Machine-learning estimates, not calculations

| Crystal | Functional | Remark | Result |
|---|---|---|---|
| film of cobalt(10-11) (P63/mmc) on vanadium monoboride (010) (Cmcm) | ML-predicted r2SCAN+rVV10 | - | work of interfacial separation 5.55 J m-2 |
| film of Pt2Si3(0001) (P63/mmc) on tantalum monoboride (001) (Cmcm) | ML-predicted r2SCAN+rVV10 | - | work of interfacial separation 3.95 J m-2 |
| film of CuAu(101) (P4/mmm) on SrGa4O7(100) (C2/c) | ML-predicted r2SCAN+rVV10 | this method failed a lab check: work of separation | work of interfacial separation 1.67 J m-2 |
| film of Ti5Al2C3(0001) (R-3m) on ZrPtGe(001) (Pnma) | ML-predicted r2SCAN+rVV10 | - | work of interfacial separation 4.43 J m-2 |
| film of vanadium(110) (Im-3m) on Ba3W2O9(01-12) (R-3c) | ML-predicted r2SCAN+rVV10 | this method failed a lab check: work of separation | work of interfacial separation 1.91 J m-2 |
| film of thulium(0001) (P63/mmc) on lutetium orthovanadate (100) (I41/amd) | ML-predicted r2SCAN+rVV10 | this method failed a lab check: work of separation | work of interfacial separation 2.59 J m-2 |
| P42/mnm IrO2(100) on R-3m RbLaS2(10-14) | ML-predicted r2SCAN+rVV10 | this method failed a lab check: work of separation | work of interfacial separation 1.43 J m-2 |
| film of V3B2(110) (P4/mbm) on gold(100) (Fm-3m) | ML-predicted r2SCAN+rVV10 | - | work of interfacial separation 4.36 J m-2 |
| film of CuAu(101) (P4/mmm) on IrGe4(10-11) (P3121) | ML-predicted r2SCAN+rVV10 | - | work of interfacial separation 1.97 J m-2 |
| film of Ni2In3(0001) (P-3m1) on hafnium monosilicide (001) (Pnma) | ML-predicted r2SCAN+rVV10 | - | work of interfacial separation 2.21 J m-2 |
| film of scandium monoselenide (100) (Fm-3m) on hafnium carbide (100) (Fm-3m) | ML-predicted r2SCAN+rVV10 | - | work of interfacial separation 1.02 J m-2 |
| film of iridium(111) (Fm-3m) on RbLuS2(10-14) (R-3m) | ML-predicted r2SCAN+rVV10 | this method failed a lab check: work of separation | work of interfacial separation 1.34 J m-2 |
| film of PdCoO2(01-12) (R-3m) on ErMg(110) (Pm-3m) | ML-predicted r2SCAN+rVV10 | - | work of interfacial separation 3.92 J m-2 |
| I41/a CaWO4(001) on R-3m RbNdO2(10-14) | ML-predicted r2SCAN+rVV10 | - | work of interfacial separation 0.87 J m-2 |
| film of Ba3SnO(110) (Pm-3m) on germanium dioxide (10-10) (P3121) | ML-predicted r2SCAN+rVV10 | this method failed a lab check: work of separation | work of interfacial separation 2.15 J m-2 |
| Imm2 Cu2SnTe3(101) on Cmcm NbB(010) | ML-predicted r2SCAN+rVV10 | - | work of interfacial separation 2.88 J m-2 |
| Fm-3m YB12(110) on I4/mcm Fe2B(001) | ML-predicted r2SCAN+rVV10 | - | work of interfacial separation 4.85 J m-2 |
| P-3m1 Pd3P2S8(0001) on P63mc InN(0001)A | ML-predicted r2SCAN+rVV10 | - | work of interfacial separation 0.62 J m-2 |
| Fe(110) on YPO4(100) (zircon structure) | ML-predicted r2SCAN+rVV10 | this method failed a lab check: a work of adhesion's change between two substrates | work of separation (WoS) 1 J m-2 |
| film of protactinium(110) (I4/mmm) on YPt2(111) (Fd-3m) | ML-predicted r2SCAN+rVV10 | - | work of interfacial separation 4.6 J m-2 |
| film of trinickel silicide (110) (Pm-3m) on tantalum diantimonide (10-1) (C2/m) | ML-predicted r2SCAN+rVV10 | - | work of interfacial separation 2.55 J m-2 |
| film of TaNi2(001) (I4/mmm) on aluminum arsenide (110) (F-43m) | ML-predicted r2SCAN+rVV10 | this method failed a lab check: work of separation | work of interfacial separation 2.84 J m-2 |
| P-3m1 La2O2S(01-11) on Cmcm AgCuS(010) | ML-predicted r2SCAN+rVV10 | - | work of interfacial separation 0.76 J m-2 |
| film of KTbS2(10-14) (R-3m) on Ba3TiS5(001) (I4/mcm) | ML-predicted r2SCAN+rVV10 | - | work of interfacial separation 0.65 J m-2 |
| film of Ti3AlC(100) (Pm-3m) on chromium(100) (Im-3m) | ML-predicted r2SCAN+rVV10 | - | work of interfacial separation 4.05 J m-2 |
| film of antimony selenide (100) (Pnma) on copper tantalum telluride (100) (P-43m) | ML-predicted r2SCAN+rVV10 | - | work of interfacial separation 0.43 J m-2 |
| Pt(001) on CaWO4(001) (scheelite structure) | ML-predicted r2SCAN+rVV10 | this method failed a lab check: a work of adhesion's change between two substrates | work of separation (WoS) 0.76 J m-2 |
| Im-3m Cr(110) on P2/c InTaO4(110) | ML-predicted r2SCAN+rVV10 | this method failed a lab check: work of separation | work of interfacial separation 2.4 J m-2 |
| Pm-3m Ba3SnO(100) on I-4 Cu2ZnGeTe4(001) | ML-predicted r2SCAN+rVV10 | this method failed a lab check: work of separation | work of interfacial separation 1.93 J m-2 |
| film of BiTi8O7(010) (Cmmm) on Ta2Ni(101) (I4/mcm) | ML-predicted r2SCAN+rVV10 | - | work of interfacial separation 3.16 J m-2 |
| film of ruthenium(10-10) (P63/mmc) on zirconium monosulfide (001) (P4/nmm) | ML-predicted r2SCAN+rVV10 | - | work of interfacial separation 2.54 J m-2 |
| I4/m Nb5Se4(100) on Pm-3m ScPt(110) | ML-predicted r2SCAN+rVV10 | - | work of interfacial separation 1.06 J m-2 |